Task: estimate the ML-HSE06 hybrid DFT result for ordered Mg<sub>0.4</sub>Hg<sub>0.6</sub>Se (space group C2).
Answer: estimated band gap 1.26 eV

Task: estimate the ML-HSE06 hybrid DFT result for TaZnAl (space group P6<sub>3</sub>/mmc).
Answer: estimated band gap 0.00 eV

Q: What does ML-DD-RSH-CAM with spin-orbit coupling give for K<sub>2</sub>PtSe<sub>2</sub> (space group Cmc2<sub>1</sub>)?
A: The estimated band gap is 2.55 eV.

Task: estimate the ML-HSE06 hybrid DFT result for FrNbWO<sub>5</sub>F<sub>2</sub> (space group P2<sub>1</sub>).
Answer: estimated band gap 4.08 eV

Task: estimate the ML-HSE06 hybrid DFT result for MnGa<sub>2</sub>O<sub>5</sub> (space group C2/c).
Answer: estimated band gap 3.23 eV

Q: What does ML-HSE06+D3 give for AcScSe<sub>3</sub> (space group Pnma)?
A: The estimated band gap is 1.77 eV.

Task: estimate the ML-GW (G0W0 from HSE06) result for Na<sub>2</sub>CdSnTe<sub>4</sub> (space group I-42m).
Answer: estimated band gap 1.65 eV

Task: estimate the ML-HSE06 hybrid DFT result for WMo<sub>2</sub>O<sub>6</sub> (space group P4).
Answer: estimated band gap 1.00 eV